Bi₂Se₃ (0001) grown on ZnSe₂ (110); ML-r2SCAN+rVV10 with HSE06 band edges; VBM of Bi₂Se₃ relative to ZnSe₂: -0.6 eV
Bi₂Se₃ (0001) grown on LiF (100), fit 2; ML-r2SCAN+rVV10 with HSE06 band edges; VBM of Bi₂Se₃ relative to LiF: 3.7 eV
CaO₂ (001) grown on Ta₃N₅ (001); ML-r2SCAN+rVV10 with HSE06 band edges; VBM of CaO₂ relative to Ta₃N₅: -1.1 eV
Al₅C₃N (0001) grown on MgF₂ (110); ML-r2SCAN+rVV10 with HSE06 band edges; VBM of Al₅C₃N relative to MgF₂: 6.3 eV